Estimates for ideal, clean interfaces

crystal & functional & remark & result \\
\hline
Pnma Co2Si(001) on Fm-3m ScS(100) & surrogate r2SCAN+rVV10 & - & interface separation energy 2.55 J m⁻² \\
Sr (001)/baddeleyite-structured ZrO$_2$ (111) interface & surrogate r2SCAN+rVV10 & this method failed a lab check: a work of adhesion's change between two substrates & work of interfacial separation per unit area 0.83 J m⁻² \\
rutile-type CoF$_2$ (100) covered by monoclinic BaBiO$_3$ (010) & surrogate r2SCAN+rVV10 & - & interface separation energy 1.11 J m⁻² \\
TiO$_2$ (112) [I4$_1$/amd] covered by monoclinic Ni$_3$Sn$_4$ (100) & surrogate r2SCAN+rVV10 & this method failed a lab check: work of separation & interface separation energy 1.11 J m⁻² \\
rhombohedral PtTe (0001) covered by cubic MgAu (111) & surrogate r2SCAN+rVV10 & - & interface separation energy 1.06 J m⁻² \\
Y (0001)/B-terminated YB$_2$ (0001) interface & surrogate r2SCAN+rVV10 & this method has passed no lab check, and failed one on pairs that react & work of interfacial separation per unit area 5.33 J m⁻² \\
α-CaF$_2$ (110) covered by cubic PdCu$_3$ (100) & surrogate r2SCAN+rVV10 & this method failed a lab check: work of separation & interface separation energy 0.56 J m⁻² \\
tetragonal LiOH (001) covered by rhombohedral NaHoS$_2$ (10-14) & surrogate r2SCAN+rVV10 & - & interface separation energy 0.45 J m⁻² \\
P-AuBr (001) covered by cubic NiAl (110) & surrogate r2SCAN+rVV10 & this method failed a lab check: work of separation & interface separation energy 0.37 J m⁻² \\
B2 HoHg (110) covered by cubic HfW$_2$ (100) & surrogate r2SCAN+rVV10 & - & interface separation energy 3.44 J m⁻² \\
tetragonal MoO$_2$ (101) covered by cubic SrTl (110) & surrogate r2SCAN+rVV10 & - & interface separation energy 1.69 J m⁻² \\
cubic CaS (100) covered by monoclinic CuAl (001) & surrogate r2SCAN+rVV10 & this method failed a lab check: work of separation & interface separation energy 0.94 J m⁻² \\
Pm-3m MgAu(110) on P-4m2 Si3Ge(110) [diamond structure (100)] & surrogate r2SCAN+rVV10 & this method failed a lab check: work of separation & interface separation energy 1.65 J m⁻² \\
monoclinic AlNbO$_4$ (20-1) covered by tetragonal MnIr (110) & surrogate r2SCAN+rVV10 & this method failed a lab check: work of separation & interface separation energy 1.09 J m⁻² \\
orthorhombic CrB (021) covered by orthorhombic Hf$_3$AlN (010) & surrogate r2SCAN+rVV10 & - & interface separation energy 6.09 J m⁻² \\
orthorhombic NbB (001) covered by bct In (101) & surrogate r2SCAN+rVV10 & - & interface separation energy 2.53 J m⁻² \\